monoclinic C₁₈H₆F₆Se₂O₄ (space group P2₁/c), Se vacancy / ML-DD-RSH-CAM (remark: further charges may be stable) / acceptor level (-1/0) above Ev: 3.8 eV
SrSnO3 (space group I4/mcm), N on O's site / ML-DFT-HSE06 (remark: further charges may be stable) / acceptor level (-1/0) above Ev: 2.3 eV
CaAu2O4 (space group I41/a), C on O's site / ML-DFT-HSE06 (remark: further charges may be stable) / acceptor level (-1/0) above Ev: 2.6 eV
monoclinic InAl₂P₃ (space group Cc), C replacing P / ML-r2SCAN with HSE06 band edges (remark: further charges may be stable) / acceptor level (-1/0) above Ev: 0.1 eV